A fitted model's guesses for materials that may not exist (not first-principles results).

ML-r2SCAN+rVV10 gives In₄Ac₃O (space group I-42m) an absorption cross section per unit volume of a small sphere in water from 700 to 1350 nm of 4.73 μm²/μm³. ML-r²SCAN predicts that LaZrHfIr₂ (space group I-4m2) has an absorption cross section per unit volume of a small sphere in water from 700 to 1350 nm of 5.69 μm²/μm³. ML-r²SCAN gives Mg₂Al₄Ge (space group I4/mmm) an absorption cross section per unit volume of a small sphere in water from 700 to 1350 nm of 2.82 μm²/μm³. ML-r²SCAN gives YScNb₂Ge₂ (space group P4mm) an absorption cross section per unit volume of a small sphere in water from 700 to 1350 nm of 4.78 μm²/μm³.